Surrogate-model predictions

2H-MoS2 (space group P63/mmc), Re-for-Mo substitution neighboring an As-for-Mo substitution; estimated HSE06 hybrid DFT; binding energy (positive if they attract) (between neutral defects): 1.14 eV
InGaZnO4 (space group P2/m), W migration by the interstitial mechanism, ordered crystalline, charge +3; ML-HSE06 hybrid DFT; migration barrier: 1.33 eV
beta-Ga2O3 (space group C2/m), N at an interstitial site neighboring a Sr-for-Ga substitution; surrogate HSE06 hybrid DFT (remark: shallow levels aren't counted); transition level above valence band (+1/0): 1.83 eV
wurtzite AlN (space group P63mc), Ta-for-Al substitution neighboring a Fe-for-Al substitution; estimated HSE06 hybrid DFT (remark: shallow levels aren't counted); transition level above valence band (0/-1): 4.83 eV
zircon-type ZrSiO4, Sb-for-Si substitution neighboring a Li-for-Si substitution; ML-estimated HSE06 hybrid DFT; binding energy (positive if they attract) (Li_Si(-3) + Sb_Si(-1) → Li_Si–Sb_Si(-4)): -0.52 eV
zinc-blende GaAs, Sr-for-Ga substitution neighboring a Sc-for-Ga substitution; ML-estimated HSE06 hybrid DFT; binding energy (positive if they attract) (Sc_Ga(0) + Sr_Ga(0) → Sc_Ga–Sr_Ga(0)): 0.05 eV
ceria (CeO2) (space group Fm-3m), Zn on Ce's site next to interstitial Cl; ML-HSE06 hybrid DFT; binding energy (positive if they attract) (Zn_Ce(-1) + Cl_i(+1) → Zn_Ce–Cl_i(0)): 1.59 eV
cubic ZnTe (space group F-43m), Si-for-Zn substitution neighboring a Na-for-Zn substitution; surrogate HSE06 hybrid DFT (remark: shallow levels aren't counted); transition level above valence band (+1/-1): 1.52 eV
c-Si, Cu at an interstitial site neighboring Cu at an interstitial site; surrogate HSE06 hybrid DFT (remark: shallow levels aren't counted); transition level above valence band (+2/+1): 0.55 eV
rock-salt MgO (space group Fm-3m), Mn_i diffusion, neutral; ML-predicted r2SCAN meta-GGA; migration barrier: 0.29 eV
cubic C (space group Fd-3m), Cu at an interstitial site neighboring a lattice vacancy; estimated HSE06 hybrid DFT; binding energy (positive if they attract) (v_C(-1) + Cu_i(-1) → v_C–Cu_i(-2)): 6.72 eV
diamond-cubic Ge, W at a substitutional site neighboring As at a substitutional site; estimated HSE06 hybrid DFT; binding energy (positive if they attract) (As_Ge(+1) + W_Ge(+1) → As_Ge–W_Ge(+2)): -0.11 eV
tetragonal SrTiO3 (space group I4/mcm), F_i diffusion, -1 charge state; estimated r2SCAN meta-GGA; migration barrier: 1.01 eV
tetragonal rutile SnO2, Si-for-Sn substitution neighboring a Ga-for-O substitution; surrogate HSE06 hybrid DFT; binding energy (positive if they attract) (Fermi level at the conduction band's bottom): 1 eV
alpha-quartz SiO2, Li-for-Si substitution neighboring a Ga-for-Si substitution; ML-HSE06 hybrid DFT; binding energy (positive if they attract) (Ga_Si(-1) + Li_Si(-2) → Ga_Si–Li_Si(-3)): -1.11 eV
bixbyite In2O3 (space group Ia-3), Y_i diffusion, +3 charge state; estimated r2SCAN meta-GGA; migration barrier: 1.77 eV